# ML estimates for real and hypothetical materials (not simulated directly)

crystal	space group	system	theory	energy of adsorption of NH$_3$ from the Heyd–Scuseria–Ernzerhof (HSE06) functional [eV]
Cd6In5Cu2AsS13	P1	(-111) surface	an ML model of the study of adsorption in HSE06 (starting from r2SCAN's structures)	-1.06